# A fitted model's guesses for materials that may not exist

ML-HSE run on Ni₃Ru₃Al₄B₂ (P4̄m2) finished: magnetic moment per atom = 0.000 μB per atom
ML-r²SCAN run on CoAu₆Ti (P4/mmm) finished: imaginary part of the interband dielectric function at 1.25 eV = 36.8